{"compound": "Mg2Co3Al", "space_group": "P63/mmc, No. 194", "method": "ML-r2SCAN meta-GGA", "Im ε_inter at ħω = 1.25 eV": 34.0}
{"compound": "Sc2CoSn", "space_group": "P4/mmm, No. 123", "method": "ML-r2SCAN meta-GGA", "RMS Fermi velocity [×10⁵ m/s]": 5.30}
{"compound": "Ti2Co2Au", "space_group": "P4/mbm", "method": "ML-r2SCAN meta-GGA", "atomic volume [Å^3/atom]": 13.9}
{"compound": "Sc3Co3Ni8Pd4", "space_group": "P-31m", "method": "ML-r2SCAN meta-GGA", "Im ε_inter at ħω = 3 eV": 14.4}